Estimated by a model fitted to DFT

hexagonal Ti$_5$Si$_3$(0001)/trigonal MgCl$_2$(0001) by ML-r²SCAN+rVV10 (remark: this method failed a lab check: work of separation) -> separation work 0.54 J m-2
Ca(001)/zinc blende-structured BN(110) stack by ML-r²SCAN+rVV10 (remark: this method failed its lab check) -> ideal work of separation (W$_{sep}$) 1.42 J m-2